About these data: all values are estimated by a machine-learned model of the named method and are neither calculated nor measured. Some random noise has been added.

Method: ML-predicted hybrid DFT (HSE06); property: binding energy (separated minus paired, all defects neutral); structure: 1L-MoSe$_2$ with the N-on-Se substitution sitting right next to an added Li atom on top of the layer; value: 2.43 eV.
[ML-predicted DFT (r2SCAN)] The interfacial work of separation (both surfaces relaxed, impurity retained by the one that binds it more strongly) for Al(111) on CrB-structured TaB(111) with P at a coverage of 0.29 ML where the two meet (remark: not checked against measurements) is 1.6 J/m².
For the binding energy Eb (positive if bound) for neutral defects for interstitial chlorine paired with interstitial nitrogen (Cl_i–N_i) in tungstenite (tungsten disulphide) (P6_3/mmc, no. 194), the ML-predicted hybrid DFT (HSE06) value is about 0.79 eV.
Property: segregation energy (minimum dopant energy over interface sites minus its energy within the semiconductor); system: the CoSi$_2$/Ge(111) interface with Be substituting for Ge (remark: an idealized interface); ML-predicted DFT (r2SCAN) value: about -0.4 eV.
Result for the Ni(111)/X2 oxyorthosilicate-structured Y$_2$SiO$_5$($\bar{1}$11) boundary decorated with 0.62 ML of Al (remark: this method failed a lab check: a work of adhesion's change between two substrates), ML-predicted r²SCAN+rVV10 level, relaxed work of separation (impurity left on the energetically preferred surface): 1.1 J/m².
The entry for the Nb(110)/anti-rutile-structured Ti$_2$N(111) junction incorporating C at 1.06 monolayer coverage (remark: not checked against measurements) records the ML-predicted DFT (r2SCAN) work of separation as 2.4 J/m².
For the work of adhesion (energy per area to part the interface into relaxed surfaces, leaving the impurity where the energy is lower) for the Fe(110)/rock salt-structured NaCl(110) stack with 3.0 atoms/nm² of N between the layers (remark: this method failed a lab check: a work of adhesion's change between two substrates), the ML-predicted r²SCAN+rVV10 value is 0.6 J/m².
Modelling interstitial Au next to interstitial C in zinc-blende SiGe (F-43m, an ordered alloy) with ML-predicted hybrid DFT (HSE06), one finds that the pair binding energy (neutral pair from neutral constituents, positive if bound) is about 1.2 eV.
The short answer is that the ML-predicted hybrid DFT (HSE06) E$_{bind}$ for neutral defects (isolated defects minus complex) for C on Al's site next to interstitial Hf in theta-Al2O3 (C2/m) is 5.7 eV.
For a Na interstitial defect paired with a vanadium interstitial defect in diamond-cubic Ge, ML-predicted hybrid DFT (HSE06) gives the E_b (neutral pair from neutral constituents, positive = bound) as about 0.9 eV.
In the ML-predicted hybrid DFT (HSE06) description of substitutional P adjacent to Au at an interstitial site (P_Ge–Au_i) in α-Ge, the Eb (neutral defects, positive = bound) is 0.93 eV.
ML-predicted DFT (r2SCAN) predicts the segregation energy per atom (most stable interface position minus a position inside the semiconductor) for the Ta (bcc)/Si(110) interface with the C-on-Si substitution (remark: an idealized interface) to be -1.8 eV.
This section concerns the Mn_i defect at the SiGe(001) face beneath a layer of ZrC (remark: an idealized interface), whose segregation energy (dopant energy at the best interface site minus that inside the semiconductor) in ML-predicted DFT (r2SCAN) is -2.55 eV.
The ML-predicted r²SCAN+rVV10 prediction for the work of separation (relaxed, with the impurity staying on whichever surface gives the lower energy) of the Ru(0001)-on-BaO-terminated cubic perovskite-structured BaZrO$_3$(001) interface carrying 3.8 H atoms per square nanometre (remark: this method failed a lab check: a work of adhesion's change between two substrates) is about 0.9 J/m².
